Machine-learning estimates for real and hypothetical materials.

[an ML model of a learned potential] melt-quenched amorphous (TeO2)0.75(Al2O3)0.188(La2O3)0.063: mass density (ρ) = 4.4 g/cm3
[an ML model of a learned potential] melt-quenched amorphous (Al2O3)0.379(MgO)0.345(SiO2)0.276: mass density (ρ) = 2.7 g/cm3
[an ML model of a learned potential] melt-quenched amorphous (ZrO2)0.589(Al2O3)0.215(SiO2)0.184(Ta2O5)0.012: mass density (ρ) = 4.1 g/cm3
[an ML model of a learned potential] melt-quenched amorphous (La2O3)0.379(SiO2)0.621: mass density (ρ) = 4.8 g/cm3